Predictions of a model fitted to DFT for possibly hypothetical materials:

| formula | symmetry | case | method | remark | result |
|---|---|---|---|---|---|
| GaAsO3 | P21/c | - | ML-HSE06 | - | formation energy from the elements -1.54 eV per atom |
| amorphous Ta79Al14Fe7 oxide | - | - | ML-r²SCAN+rVV10 | a learned potential made the glass | energy of formation from the elements -3.01 eV per atom |
| yttrium silver oxide YAgO₂ | R-3m, No. 166 | - | ML-r²SCAN | - | r2SCAN-BTE orientationally averaged lattice thermal conductivity at 300 K in the isotopically pure limit 15.2 W/(m·K) |
| Zn2P2O7 | C2/c | (001) surface, from the bulk band edges | ML-HSE06 | - | VBM depth below vacuum 9.15 eV |
| amorphous Sb79Sc21 oxide | - | - | an ML model of a learned potential | - | mass per unit volume 4.31 g cm⁻³ |
| Al3Cu on amorphous HfSiO4 | - | - | ML-r²SCAN | a learned potential made the glass | rigid work of separation 1.14 J m-2 |
| In0.1875Ga0.8125Sb/In0.8125Ga0.1875As on InAs(001) | - | - | ML-HSE06+SOC | this method failed a lab check | valence-band edge of the first layer above that of the second layer 0.63 eV |
| La₃F₄W₄ (0 1 0) | Immm, No. 71 | - | ML-r²SCAN | - | work function Φ 2.47 eV |
| a-As₁₃Ge₅S₆₈Si₁₄ | - | - | ML-r²SCAN+D3 | a learned potential made the glass | form. energy -0.33 eV per atom |
| Pmmn Cu3Al(001) on Pnma GaO2H(100) | - | - | ML-r²SCAN+rVV10 with HSE06 band edges | this method failed a lab check | electron Schottky barrier 0.73 eV |
| lithium chromium fluoride Li₄Cr₅F₃₀ | P-1, No. 2 | (1 0 -2)-oriented surface, from the bulk band edges | ML-r²SCAN+U | - | VBM depth below vacuum 8.86 eV |
| a-As₅₁S₃₁Si₁₈ | - | - | ML-r²SCAN+D3 | a learned potential made the glass | form. energy -0.19 eV per atom |
| intermetallic CsBaPtAu | Pmmn, No. 59 | - | ML-r²SCAN | - | G 10.3 GPa |
| Mg2Os5Sn | Pbam | - | ML-r²SCAN | - | ħω_p 3.09 eV |
| yttrium scandium indium oxide Y₈Sc₇InO₂₄ | P-1, No. 2 | (0 1 -1)-oriented surface | ML-r²SCAN | - | VBM depth below vacuum 6.31 eV |
| Zr₁₁SiO₂₄ | Pmmn, No. 59 | - | ML-r²SCAN+U and HSE06 | - | static k value 29.7 |
| SiSeS | C2/m | Al on Si's site, in the growth that favours it most | ML-r²SCAN+rVV10 with HSE06 band edges | further charges may be stable | energy of defect formation with the Fermi level at the gap centre 0.34 eV |
| single-layer GeSe/Sb(0001) | - | - | ML-r²SCAN+rVV10 with HSE06 band edges | this method failed a lab check | electron Schottky barrier 1.05 eV |
| Bi₃TeS₃ | I4mm, No. 107 | neutral Vac_Bi, Bi-rich | ML-r²SCAN+rVV10 | - | energy of formation -0.60 eV |
| BaPr4Ir3RuI7 | P-31m | - | ML-r²SCAN | - | bulk modulus B 21.9 GPa |
| intermetallic HfTiTc₂ (2 1 1) | Fm-3m, No. 225 | - | ML-r²SCAN | - | surface energy γ 2.72 J m-2 |
| β-Al₀.₇₅In₀.₂₅GaO₃–β-Al₀.₅In₀.₂₅Ga₁.₂₅O₃ heterointerface on a (−201) β-Al₁.₂₅In₀.₅Ga₀.₂₅O₃ substrate | - | - | an ML model of a dielectric-dependent hybrid+SOC | this method failed a lab check | valence-band edge of the first layer above that of the second layer -0.11 eV |
| B₆Co₇₄P₂₀ metallic glass | - | - | ML-r²SCAN | a learned potential made the glass | energy of formation from the elements -0.11 eV per atom |
| NaLi2YMg6Al2S12 | R-3m | - | ML-r²SCAN and r²SCAN+rVV10 | - | static k value 11.9 |